Approximate values: calculated results with some random noise added.

Here the barrier height ΦBn for Gd3Si5 on Si(001), with segregated Te (remark: this method failed its lab check; 4f levels left out) is given by approximate r²SCAN with HSE06 band edges as about 0.32 eV.
With exchange and correlation described by approximate r²SCAN+rVV10 with HSE06 band edges, the barrier height ΦBn for the Pt(111)–BiOI monolayer interface (remark: this method failed a lab check: a barrier's change between two contacts, against spectra) is -0.31 eV.
The approximate r²SCAN+rVV10 with HSE06 band edges data give the barrier height ΦBn for a L12 ScRh3(110)/rhombohedral SnSb2Te4(0001) stack (remark: this method failed a lab check: a barrier's change between two metals on one substrate) as about 0.35 eV.
Approximate r²SCAN with HSE06 band edges barrier height ΦBn for the Si(100)/TiGa3 interface (remark: this method failed its lab check): about 0.43 eV.
Next is YNi5 on GaN(000-1) (remark: this method failed its lab check), where approximate r²SCAN with HSE06 band edges puts the barrier height ΦBn at 0.39 eV.
Entry for a rhombohedral Pd20Te7(01-12)/tetragonal BaTiO3(100) stack (remark: this method failed a lab check: a barrier's change between two metals on one substrate): approximate r²SCAN+rVV10 with HSE06 band edges barrier height ΦBn = -0.08 eV.
